Estimates, from a fitted model

For each compound: ML-estimated lattice constant c [angstroms]; ML-estimated incompressibility [GPa]; ML-estimated formation enthalpy [eV/atom]
ErNiGa (P-62m, #189) 3.98 100 -0.64
Te6IrCl3 (R-3c, #167) 10.5 29 -0.38
Ba3GdB3O9 (P6_3cm, #185) 10.5 90 -3.2
YNbSi (P4/nmm, #129) 8.8 100 -0.70
Ce2Cu2Cd (P4/mbm, #127) 3.76 55 -0.25
BaFeSO (P6_3mc, #186) 9.1 64 -1.9
PbI0.37Br0.63F (P4/nmm, #129) 9.0 34 -1.6
Eu(MnSn)6 (P6/mmm, #191) 8.2 64 -0.19
SrScCoO4 (I4/mmm) 11.5 140 -2.8
BiSnO3 (R-3, #148) 15.5 75 -1.6
CsFe2Ni2 (I4/mmm, #139) 10.7 47 0.08
RbBa2Ta3O10 (P4/mmm) 15.7 100 -3.2
MgGa2Se3.6S0.4 (I-4, #82) 11.1 43 -1.0
Ta2Al7Pd (P4/mnc, #128) 11.5 130 -0.41
Gd4Ge2S3O7 (I4_1/amd, #141) 9.3 110 -2.8
P2Ru3Mg4 (P4_12_12, #92) 6.5 120 -0.58
Ba3Tm4Se9 (R3, #146) 22.2 50 -2.2
K2MnH9 (P-62m, #189) 5.5 19 -0.13
ZrTe2Br12 (R-3c, #167) 17.7 11 -0.79
Na2Ti3Al2O10 (I4/mmm) 14.0 130 -3.1
GdTi0.94Nb0.06Ge (P4/nmm, #129) 8.6 79 -0.78
Ba2LiGaGe2 (P4/nmm, #129) 9.6 38 -0.60
DyNd2ClO4 (P4/mmm, #123) 10.0 90 -3.6
Cd3(SbO4)2 (P-4n2) 10.5 140 -1.5
NaPrCl4 (I4_1/a, #88) 10.5 31 -2.5
K2PdC6N6 (P-31m) 9.3 11 0.07
Ba5As3BrO12 (P6_3/m, #176) 8.9 66 -2.6
Zr2Al0.5Pb0.5C (P6_3/mmc, #194) 16.9 130 -0.8
Sc3Co3Al7Si5 (P63/mmc) 9.7 120 -0.59
NaEuFe4As4 (P4/mmm, #123) 12.7 56 -0.48
Nb3BAs2O12 (P6_3/m, #176) 6.0 65 -2.4
NaGaBi2O5 (P-4b2) 6.9 58 -1.6